{"compound": "CaHfO3–PbHf0.75Ti0.25O3 heterointerface on a (001) GdScO3 substrate", "method": "an ML model of a dielectric-dependent hybrid with spin–orbit coupling", "remark": "this method failed a lab check", "hole barrier from the first layer into the second [eV]": -1.23}
{"compound": "PbZr0.25Ge0.75O3/LaGa0.5Sc0.5O3 on GdScO3(001)", "method": "an ML model of a dielectric-dependent hybrid with spin–orbit coupling", "remark": "this method failed a lab check", "hole barrier from the first layer into the second [eV]": 0.80}
{"compound": "SrGeO3–CaTi0.75Ge0.25O3 heterointerface on a (001) BiSc0.75Lu0.25O3 substrate", "method": "an ML model of a dielectric-dependent hybrid with spin–orbit coupling", "remark": "this method failed a lab check", "hole barrier from the first layer into the second [eV]": 0.13}
{"compound": "Sr0.5Pb0.5HfO3/Ba0.5Sr0.5HfO3 on SrZr0.75Ti0.25O3(001)", "method": "an ML model of a dielectric-dependent hybrid with spin–orbit coupling", "remark": "this method failed a lab check", "hole barrier from the first layer into the second [eV]": 1.24}
{"compound": "La0.5Y0.5InO3/Ca0.5Pb0.5SnO3 on LaInO3(001)", "method": "an ML model of a dielectric-dependent hybrid with spin–orbit coupling", "remark": "this method failed a lab check", "hole barrier from the first layer into the second [eV]": -0.44}
{"compound": "NaTaO3/YScO3 on KTa0.25Sb0.75O3(001)", "method": "an ML model of a dielectric-dependent hybrid with spin–orbit coupling", "remark": "this method failed a lab check", "hole barrier from the first layer into the second [eV]": -0.13}
{"compound": "LaAl0.25Lu0.75O3/PbTiO3 on NdGaO3(001)", "method": "an ML model of a dielectric-dependent hybrid with spin–orbit coupling", "remark": "this method failed a lab check", "hole barrier from the first layer into the second [eV]": -0.63}
{"compound": "β-AlIn0.5Ga0.5O3–β-(Al0.375Ga0.625)2O3 heterointerface on a (−201) β-Ga2O3 substrate", "method": "an ML model of a dielectric-dependent hybrid with spin–orbit coupling", "remark": "this method failed a lab check", "hole barrier from the first layer into the second [eV]": 0.35}